These calculated values have been blurred a little, so none is exact

approximate HSE06 run on rhombohedral perovskite AlLaO3, F_O-Si_Al complex finished: binding energy (positive if they attract) (Fermi level at the conduction band's bottom) = 0.18 eV